Cs2PbCl4 (Pnma) was studied in ML-r2SCAN+U+rVV10 (remark: without LO-TO splitting), where its ω_max(Γ) equals 230 1/cm. Ga2Cu5P6Pd3O25 (Cc) was studied in ML-r2SCAN (remark: without LO-TO splitting), where its ω_max(Γ) equals 1173 1/cm. CsNa3O8 (P-1) was studied in ML-r2SCANh (remark: without LO-TO splitting), where its ω_max(Γ) equals 1227 1/cm. Within ML-HSE06, Y2Mn4Ge2O13 (P-4m2) (remark: without LO-TO splitting) is found to have an ω_max(Γ) of 816 1/cm. Within ML-r2SCANh, Ba4Be3InB9O22 (P-62c) (remark: without LO-TO splitting) is found to have an ω_max(Γ) of 1495 1/cm. YScCd2Cu6Se8 (Pc) was studied in ML-r2SCAN (remark: without LO-TO splitting), where its ω_max(Γ) equals 273 1/cm. Ce2Zn5Pd2Te2 (Imm2) was studied in ML-r2SCAN (remark: without LO-TO splitting), where its ω_max(Γ) equals 217 1/cm. Within ML-r2SCAN, Ga2SeS2 (Imm2) (remark: without LO-TO splitting) is found to have an ω_max(Γ) of 383 1/cm.